Estimates from a network trained on simulations for known or invented materials.

ML-DFT-r2SCAN run on EuPO3 (P21/c) finished: electron band mass = 1.41 m₀
ML-DFT-r2SCAN run on CaNb2Ge3S10 (Pbcm) finished: electron band mass = 1.14 m₀
ML-DFT-r2SCAN run on KAs2O6 (C2/c) finished: electron band mass = 5.5 m₀
ML-DFT-r2SCAN run on Al3KSi2O9 (P63/mmc) finished: electron band mass = 0.48 m₀
ML-r2SCAN+rVV10 run on C24H20N6O2 (P-1) finished: electron band mass = 6.0 m₀
ML-DFT-r2SCAN run on KTlHgF6 (P312) finished: electron band mass = 0.74 m₀
ML-r2SCAN+rVV10 run on Y3La9Rb9Cs3Te4S32 (R3) finished: electron band mass = 1.49 m₀
ML-r2SCAN+U run on Ca2BaMoO6 (Pc) finished: electron band mass = 1.75 m₀
ML-r2SCAN+rVV10 run on Rb2HgTiS4 (Fddd) finished: electron band mass = 2.48 m₀
ML-DFT-r2SCAN run on barium copper arsenide Ba5CuAs3 (P63/mcm) finished: electron band mass = 0.65 m₀
ML-r2SCAN+rVV10 run on rubidium scandium protactinium selenide Rb2Sc2PaSe6 (C2/m) finished: electron band mass = 1.56 m₀
ML-r2SCAN+U run on Fe3VP4O16 (Pm) finished: electron band mass = 8.7 m₀
ML-DFT-r2SCAN run on Bi3Ag2GaO6F2 (I-4) finished: electron band mass = 0.89 m₀
ML-DFT-r2SCAN run on RbC3O3N7 (Pca21) finished: electron band mass = 13.5 m₀
ML-DFT-r2SCAN run on K2BeSi4O10 (P21/c) finished: electron band mass = 0.51 m₀
ML-DFT-r2SCAN run on Y8RbK7Cs16H48 (P21) finished: electron band mass = 1.29 m₀
ML-r2SCAN+rVV10 run on C8H7BrO3 (Aea2) finished: electron band mass = 5.1 m₀
ML-r2SCAN+rVV10 run on CeHSCl (R3m) finished: electron band mass = 37 m₀
ML-DFT-r2SCAN run on CoSmO3 perovskite finished: electron band mass = 1.35 m₀
ML-r2SCAN+rVV10 run on C10H20O2Si (P-1) finished: electron band mass = 4.0 m₀
ML-r2SCAN+rVV10 run on Cs2TlAsBr6 (P21/c) finished: electron band mass = 0.33 m₀
ML-DFT-r2SCAN run on YBaHO2 (P3221) finished: electron band mass = 1.75 m₀
ML-r2SCAN+U run on rubidium cobalt ruthenium oxide RbCoRu2O8 (P-3m1) finished: electron band mass = 7.0 m₀
ML-r2SCAN+rVV10 run on AgLiFr4Sb2I6Cl6 (C2) finished: electron band mass = 0.51 m₀
ML-r2SCAN+rVV10 run on cesium strontium technetium iodide Cs2SrTcI8 (Cm) finished: electron band mass = 4.7 m₀
ML-DFT-r2SCAN run on potassium rubidium magnesium hydride K2RbMgH5 (I4/mmm) finished: electron band mass = 0.59 m₀
ML-r2SCAN+rVV10 run on Bi3Tl2K3Cs6Cl20 (P21/c) finished: electron band mass = 0.98 m₀
ML-r2SCAN+rVV10 run on lithium thallium ruthenium bromide LiTlRuBr6 (P312) finished: electron band mass = 6.3 m₀
ML-DFT-r2SCAN run on LiTi2(AsO4)3 (R-3c) finished: electron band mass = 7.4 m₀
ML-r2SCAN+rVV10 run on MgAs4Se7 (C2/m) finished: electron band mass = 0.195 m₀
ML-DFT-r2SCAN run on TiAsO4F (C2/c) finished: electron band mass = 2.29 m₀
ML-r2SCAN+rVV10 run on Ga13As5O32 (P-1) finished: electron band mass = 0.29 m₀